Machine-learning estimates, not calculations

When a film of RuAl(110) on LiAlO2(100) (γ-LiAlO2 type) is calculated with ML-r2SCAN+rVV10 (remark: this method failed a lab check: a work of adhesion's change between two substrates), the work of separation (WoS) is 0.63 J m-2.